Source of all values: a machine-learned model estimating the named method's output, not calculations or measurements. Some random noise has been added.

For the Zn-on-Si substitution sitting between the Y₂In (relaxed from COD 1539401) film and the Si(111) surface (remark: an idealized interface), the interface segregation energy (referenced to the dopant inside the semiconductor, negative if the best interface site attracts it) expected from ML-r2SCAN is about -2.54 eV.
We report the ML-r2SCAN segregation energy (minimum dopant energy over interface sites minus its energy within the semiconductor) for the V₃Sn/Si(110) interface with an extra Hf atom between lattice sites (remark: an idealized interface) as -3.30 eV.
For a single Al interstitial at the boundary between Si(001) and a film of Pd₅B₂ (remark: an idealized interface), we find the ML-r2SCAN segregation energy per atom (most stable interface position minus a position inside the semiconductor) to be -3.19 eV.
ML-r2SCAN puts the best-site segregation energy (interface minus semiconductor interior) for Cu on Si(111) with the Fe interstitial at the interface (remark: an idealized interface) at -1.7 eV.
As for Ge at a site normally held by Si at the junction of YPt₂ (relaxed from COD 2310882) and Si(001) (remark: an idealized interface), the bulk-to-interface segregation energy with ML-r2SCAN comes out at 0.4 eV.
In this work, the segregation energy (energy change on moving the dopant from inside the semiconductor to its most stable interface site) for the Zr₂Si/Ge(111) interface with Ti at an interstitial site (remark: an idealized interface) at the ML-r2SCAN level is -3.2 eV.
Using ML-r2SCAN, we find that the bulk-to-interface transfer energy (dopant energy at the best interface site minus that in the semiconductor) for an interface between amorphous AlLaO₃ and Ge(001) containing Mg on the Ge sublattice (remark: an idealized interface; a learned potential made the glass) is about -2.0 eV.
The segregation energy per atom (most stable interface position minus a position inside the semiconductor) that ML-r2SCAN assigns to substitutional In on the Si site sitting between the ScNi₂Ga film and the Si(111) surface (remark: an idealized interface) is -1.7 eV.
With the ML-r2SCAN functional, the interfacial segregation energy (energy at the preferred interface site, taking the semiconductor interior as zero) for one S atom in an interstitial position sitting between the V₃Ge film and the SiGe(001) surface (remark: an idealized interface) works out to -2.6 eV.
